{"compound": "orthorhombic BF3 (boron trifluoride)", "space_group": "#62", "system": "(010) slab", "method": "ML-DFT-r2SCAN", "specific surface energy [J/m²]": 0.14}
{"compound": "(100)-oriented orthorhombic Cu2La2Ge3 surface", "space_group": "#63", "method": "ML-DFT-PBEsol", "specific surface energy [J/m²]": 1.26}
{"compound": "Rb3Rh4Si4", "space_group": "Immm", "system": "(107) surface", "method": "ML-DFT-r2SCAN", "specific surface energy [J/m²]": 0.58}
{"compound": "(021)-oriented orthorhombic CoRe2ScAs3 surface", "space_group": "#63", "method": "ML-DFT-r2SCAN", "specific surface energy [J/m²]": 1.17}
{"compound": "(21-30)-oriented hexagonal Cu3Ba7 surface", "space_group": "#186", "method": "ML-RPBE", "specific surface energy [J/m²]": 0.26}
{"compound": "In4Sb2AsN", "space_group": "I-42d", "system": "(211) surface", "method": "ML-DFT-r2SCAN", "specific surface energy [J/m²]": 0.53}
{"compound": "(10-11)-oriented hexagonal IrCa surface", "space_group": "#194", "method": "ML-DFT-r2SCAN", "specific surface energy [J/m²]": 1.17}
{"compound": "(210)-oriented cubic PbLi6Cl8 surface", "space_group": "#225", "method": "ML-DFT-r2SCAN", "specific surface energy [J/m²]": 0.23}